Surrogate-model predictions for real and hypothetical materials (not first-principles results)

| formula | space group | theory | elastic constant (C12) [GPa] |
|---|---|---|---|
| BiGaSnY | No. 47 | ML-r2SCAN+rVV10 | 51 |
| CrO$_6$RhSb | No. 1 | ML-PBEsol+U | 174 |
| BiO$_6$Ta$_2$ | No. 12 | ML-r²SCAN | 107 |
| Ba$_2$IrLi$_6$Ni | No. 166 | ML-r²SCAN | 19 |
| NiRe$_7$Si$_8$ | No. 148 | ML-r²SCAN | 190 |
| DyPtFeS6 | P312 | ML-r²SCAN | 60 |
| Sr3CaBr6F2 | R-3m | ML-r2SCAN+U+rVV10 | 22 |
| CuPd$_3$Zn$_2$ | No. 164 | ML-r²SCAN | 132 |
| Cu$_3$Ga$_4$Sc$_3$Zn$_{14}$ | No. 12 | ML-r²SCAN | 66 |
| Ru$_6$Ti$_5$Zn | No. 71 | ML-r²SCAN | 147 |
| Y6(BO3)5F3 | P63/m | ML-r²SCAN | 88 |
| AsHgTh | No. 156 | ML-r2SCAN+rVV10 | 45 |
| ordered Ca$_{0.75}$Sr$_{0.25}$O | No. 65 | ML-r²SCAN | 56 |
| Ga$_7$Ni$_3$ | No. 229 | ML-r²SCAN | 70 |
| NiAuZn2 | P4/mmm | ML-r²SCAN | 135 |
| Pd$_4$Si$_3$Sr$_2$ | No. 119 | ML-r²SCAN | 60 |